These calculated values have been blurred a little, so none is exact

approximate DFT-HSE06 predicts that the S-Ca pair (S_O–Ca_Hf) in monoclinic HfO2 in P21/c, monoclinic (remark: the host may rearrange around Ca_Hf(0)) has a pairing energy (energy cost of separating the pair) for neutral defects of 3.24 eV.